Crystal	Symmetry	Method	SOC-induced valence-band spin splitting [meV]
RbCsCdF4	I4mm, tetragonal	ML-r²SCAN+SOC	0.15
Ag2CdF4	Pbam, orthorhombic	ML-r²SCAN+SOC	0.00
BeScSiO4(OH)	P21/c, monoclinic	ML-r²SCAN+SOC	0.00
Ba3ScAs3	Pnma	ML-r²SCAN+SOC	0.00
Pb3SnGe4Te8	R3m	ML-r²SCAN+SOC	82.34
AgGaTeS	P-6m2, hexagonal	ML-r²SCAN+SOC	8.90
Y2SiBi6Se14	P-3c1	ML-r²SCAN+SOC	0.00
PtPS	R3, rhombohedral	ML-r²SCAN+SOC	48.23
C16H14Cl2Zr4OZn	P-1, triclinic	ML-r²SCAN+SOC	0.00
Li6Mn2Nb8B4O29	P1, triclinic	ML-r²SCAN+SOC	0.19
Ra3(VO4)2	P1, triclinic	ML-r²SCAN+SOC	0.67
Rb2SrTaO3F3	R3m, rhombohedral	ML-r²SCAN+SOC	0.02